Estimates from a network trained on simulations for possibly hypothetical materials.

V2AlC (0001) contact on cubic CdS (110) by ML-r²SCAN+rVV10 with HSE06 band edges (remark: this method failed a lab check) → n-type Schottky barrier height -0.13 eV
rhombohedral Na2PO2N (space group R3, rhombohedral) by ML-r2SCAN meta-GGA → bulk modulus B0 64 GPa
ScRh3 on Si(111), with segregated Al by ML-r²SCAN with HSE06 band edges (remark: this method failed a lab check) → n-type Schottky barrier height 0.60 eV
cubic germanium monoselenide (space group Fm-3m, cubic) by ML-vdW-DF3-opt2 → predicted electronic band gap 0.00 eV
CaNb2O6 (space group P-31m), (10-12) surface, from the bulk band edges by ML-r2SCAN meta-GGA → IP 7.77 eV
RuSb2 (110) covered by PtSi (101) by ML-r²SCAN+rVV10 (remark: this method failed a lab check) → work of separation 1.80 J/m2
Na(110) on SrF2(110) (fluorite structure) by ML-r²SCAN+rVV10 with HSE06 band edges → n-type Schottky barrier height 1.81 eV
film of Sn (100) on fluorite-structured CdF2 (111) by ML-r²SCAN+rVV10 with HSE06 band edges → n-type Schottky barrier height 0.28 eV
In(101) on TiSi(001) (FeB structure) by ML-r²SCAN+rVV10 (remark: this method failed a lab check) → work of separation 1.65 J/m2
face-centered cubic gold, isolated Sn impurity by ML-r2SCAN meta-GGA → solution energy E_sol (elemental solute reference) 0.10 eV
Ca3SrSe4 (space group P4/mmm), (110) surface by ML-r²SCAN+rVV10 → IP 4.84 eV
Ru(0001) on TiO2(101) (rutile structure) by ML-r²SCAN+rVV10 (remark: this method failed a lab check) → work of separation 1.78 J/m2